Surrogate-model predictions

| compound | method | remark | work of separation [J/m2] |
|---|---|---|---|
| Pt3Ge(101) on a HoRh(110) substrate | ML-r²SCAN+rVV10 | - | 3.44 |
| Sr(001) on Zr-ended CaZrO3(010) (orthorhombic perovskite structure) | ML-r²SCAN+rVV10 | this method failed a lab check: a work of adhesion's change between two substrates | 1.23 |
| ZnWO4(110) on a MoSe2(0001) substrate | ML-r²SCAN+rVV10 | - | 0.43 |
| RhTe(10-11) on a PtSi(100) substrate | ML-r²SCAN+rVV10 | - | 2.47 |
| NdAlO3(0001) on a GdVO4(110) substrate | ML-r²SCAN+rVV10 | - | 1.39 |
| Pt(110) on a ZrNi3(10-10) substrate | ML-r²SCAN+rVV10 | - | 4.99 |
| LaRh2(111) on a Ti5Se4(100) substrate | ML-r²SCAN+rVV10 | - | 1.82 |
| BaMoO3(100) on a CrO2(100) substrate | ML-r²SCAN+rVV10 | - | 2 |
| Al3Sc(111) in contact with Y2Si2O7(110) (thortveitite structure) | ML-r²SCAN+rVV10 | this method failed a lab check: a work of adhesion's change between two substrates | 1.12 |
| R-3m Bi4Se3(0001) on Pnma Ir2Si(010) | ML-r²SCAN+rVV10 | - | 1.36 |
| ZnTe(100) on a K2HgO2(001) substrate | ML-r²SCAN+rVV10 | - | 0.39 |
| α-W(110) on a CuScO2(10-10) substrate | ML-r²SCAN+rVV10 | this method failed a lab check: work of separation | 1.77 |
| TmMg(100) on a Ni3Si(100) substrate | ML-r²SCAN+rVV10 | - | 3.91 |
| Re(0001) on a TiSe(10-10) substrate | ML-r²SCAN+rVV10 | - | 2.83 |
| Mo3Ge(100) on a Ta3Al2C(100) substrate | ML-r²SCAN+rVV10 | - | 4.97 |
| tetragonal MoO2(100) on a MgAl2Se4(0001) substrate | ML-r²SCAN+rVV10 | this method failed a lab check: work of separation | 0.23 |
| Sb2S3(101) on a La3TaO7(001) substrate | ML-r²SCAN+rVV10 | - | 0.6 |
| P4/mmm MnGa(001) on Pbcn W2C(010) | ML-r²SCAN+rVV10 | - | 4.61 |
| Fm-3m ErSb(100) on Fd-3m Si(100) | ML-r²SCAN+rVV10 | this method failed a lab check: work of separation | 1.33 |
| RbDyO2(0001) on a CsS(010) substrate | ML-r²SCAN+rVV10 | - | 0.23 |
| P63/m Nb3S4(10-10) on Cmc21 Sr2Nb2O7(010) | ML-r²SCAN+rVV10 | this method failed a lab check: work of separation | 1.17 |
| Cm ScAl3N4(010) [wurtzite (11-20)] on Pna21 MgGeN2(010) | ML-r²SCAN+rVV10 | - | 4.27 |
| NiB(111) on a perovskite CaSnO3(010) substrate | ML-r²SCAN+rVV10 | this method failed a lab check: work of separation | 1.81 |
| TmTl(110) on a GeSe(001) substrate | ML-r²SCAN+rVV10 | this method failed a lab check: work of separation | 1.53 |
| TaB2(10-12) on a Ni3S2(10-11) substrate | ML-r²SCAN+rVV10 | - | 2.75 |
| Fm-3m DyH2(111) on Fm-3m Yb(100) | ML-r²SCAN+rVV10 | - | 1.34 |
| Fm-3m Pb(100) on Pm-3m LuMg(100) | ML-r²SCAN+rVV10 | - | 1.96 |
| Pnma Ni2Ge(100) on P63/m Nb3S4(10-10) | ML-r²SCAN+rVV10 | - | 1.85 |
| TiN(100) on a Ni3Ge(110) substrate | ML-r²SCAN+rVV10 | - | 2.8 |
| SrPd5(10-10) on an YZn(110) substrate | ML-r²SCAN+rVV10 | - | 4.13 |
| Fm-3m Pd(110) on Pm-3n V3Si(100) | ML-r²SCAN+rVV10 | - | 4.99 |
| V(100) on a SiSe2(010) substrate | ML-r²SCAN+rVV10 | this method failed a lab check: work of separation | 2.71 |